These calculated values have been blurred a little, so none is exact

| Compound | Space group | System | Functional | Remark | Result |
|---|---|---|---|---|---|
| cubic Sc2O3 | Ia-3 | Si on Sc's site next to Zr on Sc's site | approximate HSE06 | - | fixed-charge binding energy for Si_Sc(+1) + Zr_Sc(0) → Si_Sc–Zr_Sc(+1) 0.14 eV |
| bixbyite In2O3 | - | nearest-neighbor pair of magnesium at an indium site and germanium replacing an indium atom | approximate HSE06 | - | binding energy (positive if they attract) (Fermi level at mid-gap) 0.42 eV |
| α-Al2O3 | - | complex of Ge replacing an Al atom and Hf at an Al site | approximate HSE06 | - | binding energy (attraction positive) for Ge_Al(+1) + Hf_Al(+1) → Ge_Al–Hf_Al(+2) -0.05 eV |
| crystalline InGaZnO4, with Ga and Zn ordered in rows | - | substitutional nitrogen on the oxygen sublattice paired with a gallium vacancy | approximate HSE06 | the host may rearrange around N_O–v_Ga(0); the host may rearrange around v_Ga(0); v_Ga can rearrange into a lower defect | binding energy of the neutral pair 3.83 eV |
| HfO2 | Pca21 | single Ta atom replacing Hf adjacent to Sc on the Hf sublattice | approximate HSE06 | - | E_B (neutral) 3.76 eV |
| wurtzite ZnO | P63mc | nearest-neighbor pair of Na at a Zn site and Ga on the Zn site | approximate HSE06 | a level of Na_Zn may be missing | binding energy (positive if they attract) (between neutral defects) 3.03 eV |
| monoclinic ZrO2 | - | F on O's site next to N on O's site | approximate HSE06 | F_O–N_O(+6) may not be converged | stabilization energy of the pair in F_O(+1) + N_O(+5) → F_O–N_O(+6) -0.69 eV |
| cubic GaSb | - | single Sb vacancy with the H interstitial as its nearest neighbour | approximate HSE06 | v_Sb–H_i can rearrange into a lower defect; v_Sb can rearrange into a lower defect | binding energy with pair and constituents neutral 1.82 eV |